ML-hybrid DFT (HSE06) predicts that Cr3Ga3Fe6Cu2O20 [R3] has an estimated band gap of 2.2 eV.
ML-DFT (r2SCAN) predicts that SrMg3Se4 [P2] has a hole eff. mass of 1.1 m0.
ML-r²SCAN+rVV10 predicts that BaO(110) covered by Be(0001) (remark: this method failed a lab check) has an interfacial cleavage energy of 1.4 J m-2.
ML-DFT (r2SCAN) gives the (001) Zr4Nb3 surface [C2/m] a work function of 3.5 eV.
ML-DFT (r2SCAN) predicts that Fe2Sn6Te5Se6 [C2/m] has a G-modulus of 13 GPa.
ML-DFT (r2SCAN) predicts that Y3Ru3Zn8 [Immm] has an electron-phonon resistivity at 300 K of 52 μΩ-cm.
ML-r²SCAN+rVV10 predicts that amorphous Al68La19Ca13 oxide (remark: a learned potential made the glass) has a dens. of 3.8 g/cm^3.
ML-DFT (r2SCAN) predicts that the (010) InVO4 surface [P2/c] has an E_surf of 0.7 J m-2.
ML-DFT (r2SCAN) gives the (131) YZr5N6 surface [C2/m] an E_surf of 1.5 J m-2.
ML-DFT (r2SCAN) predicts that the (001) ZrTaZn surface [P4/nmm] has a DFT-r2SCAN adsorption energy of atomic nitrogen of -2.9 eV.
ML-RPBE predicts that the (10-10) V4AlRb3 surface [P6_3/mmc] has a H adsorption energy (RPBE) of -0.3 eV.
ML-DFT (r2SCAN) predicts that the a-ZrO2/IrTc interface (remark: a learned potential made the glass) has an unrelaxed work of separation of 2.5 J m-2.